Estimated by a model fitted to DFT

{"formula": "zirconium nitride (100) on top of dinickel germanide (100)", "xc": "ML-r²SCAN+rVV10", "work of separation (WoS) [J/m^2]": 2.59}
{"formula": "molybdenum disilicide-structured tungsten disilicide (101)–chromium(110) interface", "xc": "ML-r²SCAN+rVV10", "remark": "this method has passed no lab check, and failed one on pairs that react", "interfacial cleavage energy [J/m^2]": 4.06}
{"formula": "indium fluoride (10-14) on top of tetragonal hafnium oxide (001)", "xc": "ML-r²SCAN+rVV10", "work of separation (WoS) [J/m^2]": 1.89}
{"formula": "tungsten disilicide (110) on top of titanium aluminide (001)", "xc": "ML-r²SCAN+rVV10", "work of separation (WoS) [J/m^2]": 4.96}